Wherever a method is named below, the value is a machine-learned estimate of what it would give, not a calculation or measurement. Some random noise has been added.

ML-estimated HSE06 puts the pairing energy (isolated neutral defects minus neutral pair, positive if bound) for a single Zn interstitial paired with the Zr-on-Ge substitution at nearest-neighbour distance in germanium at 2.8 eV.
This section concerns Fe at an interstitial site at the interface of Si(111) with an overlayer of Ta2AlC (MAX phase) (remark: an idealized interface), whose interface segregation energy (referenced to the dopant inside the semiconductor, negative if the best interface site attracts it) in ML-estimated r2SCAN is -2.7 eV.
With ML-estimated HSE06, the binding energy (energy released when two neutral defects form a neutral pair) for 3C-SiC containing Sb substituting for C and As substituting for C as nearest neighbours is about -0.1 eV.
ML-estimated r2SCAN minimum segregation energy (interface minus semiconductor interior, at the most favourable site) for In on a host lattice site at an interface site in the Hf/Si(001) stack (remark: an idealized interface): -1.22 eV.
The ML-estimated r2SCAN+rVV10 relaxed adhesion energy (work per area to split the interface, minimized over which surface keeps the impurity) for Ag(001) on PtCoO2(01-12) (delafossite structure) with B at 1.00 monolayer coverage between them (remark: this method has passed no lab check, and failed one on pairs that react) is 1.40 J/m².
For Pd(001) deposited over N at 9.2 atoms per nm² on baddeleyite-type HfO2(111) (remark: this method failed a lab check: a work of adhesion's change between two substrates), ML-estimated r2SCAN+rVV10 gives the relaxed interfacial work of separation as 0.5 J/m2.
For In on the La sublattice paired with the Cu-on-La substitution at nearest-neighbour distance in LaAlO3 (remark: all defects neutral), we find the ML-estimated HSE06 pairwise binding energy to be 0.1 eV.
Our ML-estimated r2SCAN+rVV10 estimate of the work of separation (relaxed separated slabs minus the joined interface, per unit area, with the impurity on its preferred side) for an interface holding C at 2.12 monolayer coverage between Sb(0001) and RuB2(110) (ruthenium diboride structure) (remark: this method has passed no lab check, and failed one on pairs that react) is 0.70 J/m².
Here the binding energy (drop in energy from two distant neutral defects to one neutral pair) for Na at an interstitial site and an extra H atom between lattice sites on neighbouring sites in Si (Fd-3m) is given by ML-estimated HSE06 as 0.90 eV.
Modelling substitutional Zn at the interface of Si(111) with an overlayer of Yb3Ge5 (remark: an idealized interface) with ML-estimated r2SCAN, one finds that the energy of segregation (dopant at the optimal interface site minus dopant in the semiconductor) is about -1.14 eV.
